Properties predicted by machine learning for known or invented materials.

At the ML-r²SCAN level, tetragonal Fe₂La₃N₃P₂ (space group I4/mmm) shows a rms Fermi velocity of 3.00 ×10⁵ m/s.
At the ML-r²SCAN level, tetragonal Ca₂Ga₈In₃NiSn₈Sr₂ (space group P4/nmm) shows a rms Fermi velocity of 7.54 ×10⁵ m/s.
At the ML-r²SCAN level, monoclinic Ga₃Se₂Te₁₀Y₁₆Zn (space group P2/m) shows a rms Fermi velocity of 4.26 ×10⁵ m/s.
According to ML-r²SCAN, orthorhombic Ag₄Al₂Cu₃Ga₈Mg₄Sc₃ (space group Amm2) has a rms Fermi velocity of 6.07 ×10⁵ m/s.